Estimates for ideal, clean interfaces

We ran ML-predicted r2SCAN+rVV10 on a Hf₂Ge(112)/ScPd₃(100) stack and found that its work of interfacial separation is 3.8 J/m².

When a TaO₂(100)/Cs₂TeBr₆(111) stack is calculated with ML-predicted r2SCAN+rVV10 (remark: this method failed a lab check: work of separation), the work of interfacial separation is 0.4 J/m².